Values estimated by a neural network for materials that may not exist (not calculations):

Formula & Space group & System & Method & Remark & E$_{vac}$ − E$_{VBM}$ [eV] \\
\hline
SrBr$_{2}$ & #164 & (10$\bar{1}$3) face, from the bulk band edges & ML-HSE06 hybrid DFT & - & 7.8 \\
CuO & #66 & (011) face, from the bulk band edges & ML-r2SCAN meta-GGA & - & 5.5 \\
Na$_{6}$Si$_{2}$Se$_{7}$ & #15 & (11$\bar{1}$) face, from the bulk band edges & ML-HSE06 hybrid DFT & - & 5.1 \\
CaAgF$_{5}$ & #15 & (11$\bar{2}$) face, from the bulk band edges & ML-r2SCAN+U & - & 8.5 \\
ZrGeSiO$_{6}$ & #149 & (0001) face, from the bulk band edges & ML-HSE06 hybrid DFT & - & 8.8 \\
YGa4N5 & Pca21 & (010) surface, from the bulk band edges & ML-r2SCAN meta-GGA & - & 4.3 \\
AgGeH$_{5}$ & #15 & (11$\bar{1}$) face, from the bulk band edges & ML-r2SCAN meta-GGA & - & 6.0 \\
WN$_{2}$ & #194 & (0001) face, from the bulk band edges & ML-r2SCAN meta-GGA & - & 7.4 \\
Li2Cr2O7 & P-3 & (0001) surface, from the bulk band edges & ML-r2SCAN meta-GGA & - & 8.7 \\
Eu$_{2}$TeWBr$_{2}$O$_{6}$ & #62 & (101) face, from the bulk band edges & ML-HSE06 hybrid DFT & - & 5.5 \\
LiSeCN & #15 & (010) face, from the bulk band edges & ML-r2SCAN meta-GGA & - & 6.0 \\
BaRu2O6 & P-31m & (10-11) surface, from the bulk band edges & ML-HSE06 hybrid DFT & - & 6.7 \\
MgZnSe$_{2}$ & #26 & (010) face, from the bulk band edges & ML-HSE06 hybrid DFT & - & 6.7 \\
Sb$_{4}$Cr$_{2}$O$_{3}$S$_{6}$ & #45 & (011) face, from the bulk band edges & ML-r2SCAN meta-GGA & - & 5.1 \\
KAlSiS4 & I-4 & (102) surface, from the bulk band edges & ML-HSE06 hybrid DFT & - & 7.1 \\
NaC2N3 & P21/c & (101) surface, from the bulk band edges & ML-HSE06 hybrid DFT & - & 7.1 \\
SrAgSF & #129 & (101) face, from the bulk band edges & ML-r2SCAN meta-GGA & - & 4.5 \\
Rb$_{2}$Mg$_{2}$Si$_{2}$O$_{7}$ & #162 & (10$\bar{1}$0) face, from the bulk band edges & ML-r2SCAN meta-GGA & - & 4.1 \\
Al$_{4}$ZnSn$_{2}$P$_{5}$S$_{3}$ & #4 & (10$\bar{1}$) face, from the bulk band edges & ML-HSE06 hybrid DFT & - & 5.4 \\
Sb$_{2}$O$_{5}$ & #92 & (100) face, from the bulk band edges & ML-r2SCAN meta-GGA & - & 8.5 \\
C6H16I2N2Pt & C2/c & (001) surface, from the bulk band edges & ML-HSE06 hybrid DFT & - & 5.5 \\
GaZrSbO$_{6}$ & #163 & (0001) face, from the bulk band edges & ML-HSE06 hybrid DFT & - & 9.4 \\
BAsS$_{4}$ & #23 & (001) face, from the bulk band edges & ML-r2SCAN+rVV10 & - & 6.1 \\
M'-terbium tantalate & - & (11$\bar{1}$) slab, from the bulk band edges & ML-r2SCAN meta-GGA & 4f levels left out & 7.5 \\
LiNb3O8 & C2/c & (10-1) surface, from the bulk band edges & ML-r2SCAN meta-GGA & - & 8.7 \\
ZrSe$_{3}$ & #63 & (100) face, from the bulk band edges & ML-HSE06 hybrid DFT & - & 5.5 \\
CdNbO4·H2O & C2/c & (010) surface, from the bulk band edges & ML-HSE06 hybrid DFT & - & 7.8 \\
TlSrMnBr$_{5}$ & #15 & (11$\bar{1}$) face, from the bulk band edges & ML-HSE06 hybrid DFT & - & 7.3 \\
Cs$_{2}$Ba$_{2}$OTe$_{2}$ & #139 & (105) face, from the bulk band edges & ML-HSE06 hybrid DFT & - & 3.7 \\
Ca2CdAs2 & Cm & (11-1) surface, from the bulk band edges & ML-r2SCAN meta-GGA & - & 3.5 \\
Sr2Ca(BO3)2 & C2/m & (111) surface, from the bulk band edges & ML-r2SCAN meta-GGA & - & 5.3 \\
Ga$_{3}$AsSe$_{3}$ & #8 & (001) face, from the bulk band edges & ML-r2SCAN meta-GGA & - & 5.4 \\